Output of a DFT surrogate (not first-principles results)

With ML-r2SCAN+rVV10, we obtain for RbKPuCl6 in P-31c, No. 163 a bulk modulus (K) of 13 GPa.

With ML-r²SCAN, we obtain for TaPd9Al2 in P4/mmm, No. 123 a bulk modulus (K) of 193 GPa.

Calculations on In4CuNiAgAuSe8 in P-3m1, No. 164 with ML-r2SCAN+rVV10 yield a bulk modulus (K) of 61 GPa.

With ML-r²SCAN, we obtain for Zr3Sn3In in Imm2 a bulk modulus (K) of 99 GPa.

Calculations on Ba4HfN4 in P-1, No. 2 with ML-r²SCAN yield a bulk modulus (K) of 55 GPa.

Calculations on HfTa5B4 in P4/m with ML-r²SCAN yield a bulk modulus (K) of 258 GPa.

Calculations on FeRh6P4 in P-6m2 with ML-r²SCAN yield a bulk modulus (K) of 224 GPa.

With ML-r2SCAN+rVV10, we obtain for C2H4CsO5P in P21/c, No. 14 a bulk modulus (K) of 21 GPa.